ML estimates for known or invented materials.

Compound	Method	Result
Bi₂O₃(010) with a CoCr₂O₄(100) overlayer	ML-r2SCAN+rVV10 with HSE06 band edges	band offset VBM(CoCr₂O₄) − VBM(Bi₂O₃) 0.0 eV
GeSe(001) with a cubic SrZrO₃(110) overlayer	ML-r2SCAN+rVV10 with HSE06 band edges	band offset VBM(SrZrO₃) − VBM(GeSe) -2.7 eV
R-3m SrNiF6(10-10) on P63/mmc MoTe2(0001)	ML-r2SCAN+rVV10 with HSE06 band edges	band offset VBM(SrNiF₆) − VBM(MoTe₂) -3.1 eV
hexagonal CdSe(101̄0) with a SrP(101̄0) overlayer	ML-r2SCAN+rVV10 with HSE06 band edges	band offset VBM(SrP) − VBM(CdSe) 1.2 eV